Note: every value here is a machine-learned estimate of the named method's result; none was calculated or measured. Some random noise has been added.

The ML-estimated r2SCAN+rVV10 data give the relaxed separation work for an interface holding 6.0e14 H atoms per square centimetre between platinum(001) and indium tantalate (010) (remark: this method failed a lab check: a work of adhesion's change between two substrates) as 0.9 J/m².
Note on S at an interstitial site at the interface between RhGa and SiGe(110) (remark: an idealized interface): interface segregation energy (referenced to the dopant inside the semiconductor, negative if the best interface site attracts it) with ML-estimated r2SCAN is about -2.2 eV.
Next is Zn on Si's site next to interstitial Ti in diamond cubic Si (Fd-3m), where ML-estimated HSE06 puts the binding energy (> 0 is attractive) for neutral defects at about 2.3 eV.
Q: What is the ML-estimated r2SCAN impurity-modified work of separation for the aluminum(111)/tin dioxide (110) interface with 1.0e15 atoms/cm² of C (remark: not checked against measurements)? A: 1.55 J/m².
We consider P on N's site next to interstitial Cr in wurtzite GaN (P63mc), for which the ML-estimated HSE06 binding energy Eb for neutral pair from neutral constituents (positive if bound) is 1.4 eV.
The entry for molybdenum(110) in contact with Co-terminated cobalt monosilicide (111) across an interface containing an amount of Cl equivalent to 2/3 ML (remark: this method has passed no lab check, and failed one on pairs that react) records the ML-estimated r2SCAN+rVV10 relaxed work of separation (cost per unit area of detaching the film, with the impurity on the more favourable face) as about 0.7 J/m².
Density functional theory with ML-estimated r2SCAN puts the relaxed separation work (lower of the values for leaving the impurity on the film or on the substrate) for rhodium(111) deposited over Cl at an areal density of 8.7 nm^-2 on lithium gallate (010) (remark: not checked against measurements) at 0.2 J/m².
With ML-estimated r2SCAN+rVV10, the relaxed work of separation (cost per unit area of detaching the film, with the impurity on the more favourable face) for the AgMg(110)/baddeleyite-type zirconia(111) boundary decorated with an amount of B equivalent to 1.05 ML (remark: this method failed a lab check: a work of adhesion's change between two substrates) is 0.8 J/m².
The work of separation after relaxation for the silver(111)/TiSi-terminated pentatitanium trisilicide (101̄1) interface with 6.6 O atoms per square nanometre (remark: not checked against measurements), according to ML-estimated r2SCAN, is about 0.9 J/m².
The entry for Ni at an interstitial site in the interfacial region of Gd₃Si₅/SiGe(110) (remark: an idealized interface) records the ML-estimated r2SCAN best-site segregation energy as about -2.54 eV.
For interstitial Ni at the Er₅Si₃/silicon(111) interface (remark: an idealized interface), the ML-estimated r2SCAN best-site segregation energy is about -1.9 eV.
